Within ML-r²SCAN, the PdBi2/InAlAs2(001) contact is found to have an interface energy E_int of 0.72 J/m2.
Within ML-r²SCAN, the MoN/ZnTe(110) contact is found to have an interface energy E_int of -2.00 J/m2.
Within ML-r²SCAN, the Y3Si5/SiGe(110) contact is found to have an interface energy E_int of 0.62 J/m2.
the Re/Si(001) contact was studied in ML-r²SCAN, where its interface energy E_int equals 1.08 J/m2.
Ti2Cu3 on GaN(10-10) was studied in ML-r²SCAN, where its interface energy E_int equals -0.27 J/m2.
Within ML-r²SCAN, the CuAl/AlAs(001) contact is found to have an interface energy E_int of 1.18 J/m2.
Within ML-r²SCAN, α-FeSi2 on Ga2AsP(001) is found to have an interface energy E_int of 1.79 J/m2.
the TiIr/SiGe(001) contact was studied in ML-r²SCAN, where its interface energy E_int equals 0.63 J/m2.
Within ML-r²SCAN, Zr3Si2 on c-BN(001) is found to have an interface energy E_int of 3.39 J/m2.
Within ML-r²SCAN, the VPt3/GaN(000-1) contact is found to have an interface energy E_int of 1.30 J/m2.
Co on BP(110) was studied in ML-r²SCAN, where its interface energy E_int equals 2.35 J/m2.
the Ni2P/AlGaN2(10-10) contact was studied in ML-r²SCAN, where its interface energy E_int equals 1.55 J/m2.
the AuCu/ZnO(0001) contact was studied in ML-r²SCAN, where its interface energy E_int equals 1.06 J/m2.
Within ML-r²SCAN, the PtGe/diamond(110) contact is found to have an interface energy E_int of 4.23 J/m2.
Within ML-r²SCAN, PtGa2 on GaN(10-10) is found to have an interface energy E_int of 1.44 J/m2.
the IrSn2/InAlP2(001) contact was studied in ML-r²SCAN, where its interface energy E_int equals 0.93 J/m2.
the W5Si3/4H-SiC(000-1) contact was studied in ML-r²SCAN, where its interface energy E_int equals 2.24 J/m2.
Within ML-r²SCAN, the ScCu2Ga/AlP(110) contact is found to have an interface energy E_int of 0.24 J/m2.
Within ML-r²SCAN, the ScCu2Ga/ZnTe(001) contact is found to have an interface energy E_int of -0.02 J/m2.
Within ML-r²SCAN, the RuAl/InGaP2(001) contact is found to have an interface energy E_int of 0.65 J/m2.
the W/GaN(000-1) contact was studied in ML-r²SCAN, where its interface energy E_int equals 2.03 J/m2.
Within ML-r²SCAN, the AuSb2/diamond(001) contact is found to have an interface energy E_int of 4.41 J/m2.
the FeNi/GaN(000-1) contact was studied in ML-r²SCAN, where its interface energy E_int equals 2.76 J/m2.
Within ML-r²SCAN, the ErS/α-Ga2O3(0001) contact is found to have an interface energy E_int of -3.49 J/m2.